Q: What does ML-r2SCAN+rVV10 give for the (013) surface of K3Sc3TaBiTe10 (Ama2)?
A: The ionization energy is 4.8 eV.

Task: estimate the ML model of a dielectric-dependent hybrid+SOC result for the interface of LaAl0.25Lu0.75O3 with KNbO3, pseudomorphic on AgNbO3(001) (remark: this method failed a lab check).
Answer: hole barrier from the first layer into the second 0.5 eV

Task: estimate the ML-r2SCAN+rVV10 result for the ZnSe(110) (F-43m)/LaCuOSe(101) (P4/nmm) interface (remark: this method failed a lab check).
Answer: work of separation 0.6 J/m²

Q: What does ML-DFT-r2SCAN give for Zr18.4La14.9Ta2.1O64.5 glass (remark: a learned potential made the glass)?
A: The static dielectric constant is 24.